Neural-network predictions for real and hypothetical materials (not first-principles results)

1. Mg16Sn8Ge8SbP31 (P1), vacancy on the magnesium sublattice (V_Mg), under the most favorable growth conditions for the defect: ML-r2SCAN+rVV10 with HSE06 band edges (remark: further charges may be stable) defect formation enthalpy with the Fermi energy at midgap 2.20 eV
2. ScGe(001) on MgSiAs2(100): ML-r2SCAN+rVV10 (remark: this method failed a lab check) work of separation W_sep 1.45 J/m²
3. F-43m TmNiSb(110) on P-4m2 InGaAs2(001) [zincblende (100)]: ML-r2SCAN+rVV10 (remark: this method failed a lab check) work of separation W_sep 1.51 J/m²
4. Mn2ScSbO6 (Ama2): ML-r2SCAN+U K0 152 GPa